Properties predicted by machine learning for known or invented materials (not calculations)

ML-r2SCAN+rVV10 with HSE06 band edges gives I4/mmm TiAl3(001) on R-3m CdCN2(01-12) (remark: this method failed a lab check) an electron barrier of 1.45 eV.
ML-r2SCAN+rVV10 with HSE06 band edges predicts that fcc Ag(100) deposited on orthorhombic Ag2SiO3(001) (remark: this method failed a lab check) has an electron barrier of 0.64 eV.
ML-r2SCAN+rVV10 with HSE06 band edges gives P4/mmm TiAl(110) on F-43m InAs(111)A (remark: this method failed a lab check) an electron barrier of -0.16 eV.
ML-r2SCAN+rVV10 with HSE06 band edges gives tetragonal Sr2Nb5O9(001) deposited on hexagonal MoS2(0001) (remark: this method failed a lab check) an electron barrier of 0.33 eV.
ML-r2SCAN+rVV10 with HSE06 band edges predicts that hexagonal WN(0001) deposited on zinc-blende ZnTe(110) (remark: this method failed a lab check) has an electron barrier of 0.65 eV.
ML-r2SCAN+rVV10 with HSE06 band edges predicts that tetragonal TaP(101) deposited on tetragonal Ag2BaGeS4(100) (remark: this method failed a lab check) has an electron barrier of 1.05 eV.
ML-r2SCAN+rVV10 with HSE06 band edges gives cubic TaN(100) deposited on trigonal BaMg2Sb2(10-11) (remark: this method failed a lab check) an electron barrier of 0.23 eV.
ML-r2SCAN+rVV10 with HSE06 band edges predicts that tetragonal CoPt(001) deposited on rhombohedral Cs2O(0001) (remark: this method failed a lab check) has an electron barrier of 1.68 eV.
ML-r2SCAN+rVV10 with HSE06 band edges gives δ-Ni2Si(101) deposited on orthorhombic MoO3(100) (remark: this method failed a lab check) an electron barrier of 0.23 eV.
ML-r2SCAN+rVV10 with HSE06 band edges predicts that tetragonal YSi2(001) deposited on rhombohedral LiCoO2(0001) (remark: this method failed a lab check) has an electron barrier of 2.22 eV.
ML-r2SCAN+rVV10 with HSE06 band edges gives Aem2 Ta3S2(010) on F-43m BAs(100) (remark: this method failed a lab check) an electron barrier of 1.39 eV.
ML-r2SCAN+rVV10 with HSE06 band edges gives C49 ZrSi2(001) deposited on monoclinic Sb2AsS2(20-1) (remark: this method failed a lab check) an electron barrier of 0.45 eV.
ML-r2SCAN+rVV10 with HSE06 band edges predicts that D03 LaMg3(100) deposited on cubic TlBr(110) (remark: this method failed a lab check) has an electron barrier of -0.26 eV.
ML-r2SCAN+rVV10 with HSE06 band edges predicts that rutile RuO2(101) deposited on cubic Ge(111) (remark: this method failed a lab check) has an electron barrier of 0.69 eV.
ML-r2SCAN+rVV10 with HSE06 band edges gives rhombohedral Ti2O3(11-20) deposited on cubic ZnS(111)A (remark: this method failed a lab check) an electron barrier of 0.97 eV.
ML-r2SCAN+rVV10 with HSE06 band edges predicts that hcp Tl(0001) deposited on cubic GaAs(110) (remark: this method failed a lab check) has an electron barrier of 0.85 eV.
ML-r2SCAN+rVV10 with HSE06 band edges predicts that cubic YPt3(110) deposited on half-Heusler NdPdBi(110) (remark: this method failed a lab check; 4f levels left out) has an electron barrier of 0.34 eV.
ML-r2SCAN+rVV10 with HSE06 band edges predicts that tetragonal CoSn2(100) deposited on orthorhombic BaSiO3(001) (remark: this method failed a lab check) has an electron barrier of 2.54 eV.
ML-r2SCAN+rVV10 with HSE06 band edges gives 1T-PdTe2(0001) deposited on orthorhombic RuGa2(001) (remark: this method failed a lab check) an electron barrier of 0.77 eV.
ML-r2SCAN+rVV10 with HSE06 band edges predicts that tetragonal W5Si3(101) deposited on rhombohedral BaSiF6(11-20) (remark: this method failed a lab check) has an electron barrier of 3.66 eV.
ML-r2SCAN+rVV10 with HSE06 band edges predicts that fcc Au(100) deposited on orthorhombic ThS2(001), lattice match 4 (remark: this method failed a lab check) has an electron barrier of 0.54 eV.
ML-r2SCAN+rVV10 with HSE06 band edges gives P41212 Ti5Si4(100) on Fm-3m ZrO2(111) (remark: this method failed a lab check) an electron barrier of 1.01 eV.
ML-r2SCAN+rVV10 with HSE06 band edges gives tetragonal Zr3Te(110) deposited on α-Mg3Sb2(10-11) (remark: this method failed a lab check) an electron barrier of -0.01 eV.
ML-r2SCAN+rVV10 with HSE06 band edges gives anti-ThCr2Si2-type Gd2BiO2(001) deposited on cubic Dy2O3(110) (remark: this method failed a lab check; 4f levels left out) an electron barrier of 1.13 eV.
ML-r2SCAN+rVV10 with HSE06 band edges predicts that TiSi2(021) [Cmcm] deposited on cubic ZnSe(110) (remark: this method failed a lab check) has an electron barrier of 0.62 eV.
ML-r2SCAN+rVV10 with HSE06 band edges predicts that orthorhombic Nb2C(100) deposited on orthorhombic MoO3(100) (remark: this method failed a lab check) has an electron barrier of 0.21 eV.
ML-r2SCAN+rVV10 with HSE06 band edges predicts that tetragonal MnGa(001) deposited on cubic InAs(110) (remark: this method failed a lab check) has an electron barrier of -0.42 eV.
ML-r2SCAN+rVV10 with HSE06 band edges predicts that P41212 Ti5Si4(100) on P42/mnm TiO2(110), fit 2 (remark: this method failed a lab check) has an electron barrier of 0.39 eV.
ML-r2SCAN+rVV10 with HSE06 band edges gives α-Ga(111) deposited on rock-salt LiF(100) (remark: this method failed a lab check) an electron barrier of 5.26 eV.
ML-r2SCAN+rVV10 with HSE06 band edges gives trigonal Sb2Te(0001) deposited on cubic SrO(100) (remark: this method failed a lab check) an electron barrier of 3.67 eV.
ML-r2SCAN+rVV10 with HSE06 band edges gives cubic YSe(100) deposited on A-type Nd2O3(0001) (remark: this method failed a lab check; 4f levels left out) an electron barrier of 0.84 eV.
ML-r2SCAN+rVV10 with HSE06 band edges predicts that P63/mmc Pt2B(0001) on F-43m GaSb(100) (remark: this method failed a lab check) has an electron barrier of 0.58 eV.